Values estimated by a neural network for real and hypothetical materials (not first-principles results):

[ML-HSE06 hybrid DFT] Ni4Ta7VO24 in P1, (11-2) surface, from the bulk band edges: valence band maximum below the vacuum level = 8.37 eV